# A fitted model's guesses for real and hypothetical materials

| crystal | space group | method | phonon-limited resistivity at 300 K [μΩ cm] |
|---|---|---|---|
| Ag1 Al1 Ge1 | F-43m, no. 216 | ML-r2SCAN | 26 |
| Ag2 Ce1 Mg3 | R-3m, no. 166 | ML-PBEsol | 40 |
| Ba3Ga5 | Cmcm | ML-PBEsol with spin–orbit coupling | 114 |
| Al1 Pd6 Ti1 | P4/mmm, no. 123 | ML-PBEsol with spin–orbit coupling | 23 |
| Cu1 Ga4 In3 | P2/m, no. 10 | ML-r2SCAN | 15 |
| Ti5In6Cu15 | I-43d | ML-r2SCAN | 83 |
| Sr2Ca2PdPt | P-3m1 | ML-r2SCAN | 17 |
| C1 Co2 Ti3 | Immm, no. 71 | ML-PBEsol | 37 |
| B2 Co2 Mg1 | Fddd, no. 70 | ML-r2SCAN | 39 |
| B12 C4 Hf9 Ho3 Zr2 | P4/mmm, no. 123 | ML-PBEsol | 34 |
| Ga6 Mo3 Si8 Sr8 | P6222, no. 180 | ML-r2SCAN | 148 |
| TaTiIn2Cu2 | Cm | ML-r2SCAN | 51 |